Machine-learning estimates for possibly hypothetical materials.

With ML-HSE06, we obtain for Ca3TiO5 (C2/m) an electronic permittivity of 3.71.
With ML-r2SCAN and HSE06, we obtain for cubic NpS₂ (Fm-3m, cubic) an electronic permittivity of 8.1.
With ML-HSE06, we obtain for tetragonal Ba₂AgPuO₆ (I4/m, tetragonal) an electronic permittivity of 5.19.
Calculations on rhombohedral CsK₂Nd₃O₆ (R-3m, rhombohedral) with ML-HSE06, on the structure from r2SCANh yield an electronic permittivity in HSE06 of 3.42.
With ML-r2SCAN+U and HSE06, we obtain for Ni3TeO6 (P21/c) an electronic permittivity of 4.32.
Calculations on KHSO4 (P21/c) with ML-HSE06 yield an electronic permittivity of 2.13.
Calculations on Bi₂Pt₂O₇ pyrochlore with ML-r²SCAN yield an electronic permittivity of 8.8.
With ML-r2SCAN and r2SCAN+rVV10, we obtain for monoclinic Ca(H₂PO₂)₂ (C2/c, monoclinic) an electronic permittivity of 2.51.
Calculations on orthorhombic RbFeCl₄ (Pnna, orthorhombic) with ML-r2SCAN+U+rVV10 and HSE06 yield an electronic permittivity of 2.75.
Calculations on triclinic MgV₂O₆ (P-1, triclinic) with ML-PBEsol+U yield an electronic permittivity of 4.68.
Calculations on cubic Mg₆MnVO₈ (Fm-3m, cubic) with ML-PBEsol+U yield an electronic permittivity of 3.72.
With ML-r²SCAN, we obtain for orthorhombic K₂ThTeO₆ (Pnna, orthorhombic) an electronic permittivity of 3.44.
Calculations on MgSbO3 (Cm) with ML-PBEsol+U yield an electronic permittivity of 4.51.
With ML-r2SCAN+rVV10 and PBEsol+U, we obtain for rhombohedral Ga₂CoTeSe₂S (R3, rhombohedral) an electronic permittivity of 9.0.
With ML-HSE06, we obtain for orthorhombic Sr₂O(CN₂) (Ibam, orthorhombic) an electronic permittivity of 3.31.
Calculations on triclinic K₆Y₃Sc₂BiS₁₂ (P-1, triclinic) with ML-HSE06 yield an electronic permittivity of 4.91.
Calculations on rhombohedral LuBi₃S₆ (R-3, rhombohedral) with ML-r²SCAN yield an electronic permittivity of 8.8.
With ML-PBEsol+U, on the structure from r2SCAN+rVV10, we obtain for Bi2VTe4 (R-3m) an electronic permittivity of 21.5.
Calculations on triclinic KNa₂Nb₃Ag₆Br₂₄ (P-1, triclinic) with ML-r²SCAN yield an electronic permittivity of 5.21.
With ML-r2SCAN0, we obtain for tetragonal SrCr₂O₄ (I4₁/a, tetragonal) an electronic permittivity of 3.92.
With ML-HSE06, we obtain for monoclinic N₃SeS₄Cl₅ (P2₁/c, monoclinic) an electronic permittivity of 3.85.
Calculations on monoclinic Al₂Se₅ (C2/m, monoclinic) with ML-r²SCAN yield an electronic permittivity by r2SCAN of 7.81.
With ML-r²SCAN, we obtain for rhombohedral Nb₂O₃ (R-3, rhombohedral) an electronic permittivity of 18.0.
Calculations on monoclinic K₂ZnCoO₄ (Pc, monoclinic) with ML-r²SCAN yield an electronic permittivity by r2SCAN of 4.03.
With ML-r²SCAN, we obtain for monoclinic GaCr₅Se₈ (C2/m, monoclinic) an electronic permittivity of 12.7.
With ML-HSE06, we obtain for tetragonal HfCO₄ (I4₁/amd, tetragonal) an electronic permittivity of 3.60.
Calculations on orthorhombic Ba₂MnS₃ (Pnma, orthorhombic) with ML-r2SCAN+rVV10 and HSE06 yield an electronic permittivity of 4.88.
Calculations on As2F (Pmc21) with ML-r²SCAN yield an electronic permittivity by r2SCAN of 6.20.
With ML-HSE06, on the structure from r2SCAN+U, we obtain for tetragonal Rb₂Te₃O₈ (P4bm, tetragonal) an electronic permittivity of 3.55.
With ML-HSE06, we obtain for RbGd(CO3)2 (P-1) an electronic permittivity of 2.62.
Calculations on tetragonal TmAgS₂ (I4₁md, tetragonal) with ML-HSE06 yield an electronic permittivity of 6.37.
Calculations on monoclinic Ag₂HfF₇ (C2/c, monoclinic) with ML-HSE06 yield an electronic permittivity of 5.68.